Machine-learning estimates, not calculations

Compound & Method & Work of separation [J/m²] \\
\hline
cubic LaPb3(110) on tetragonal Ta5Si3(110) & surrogate r2SCAN+rVV10 & 2.48 \\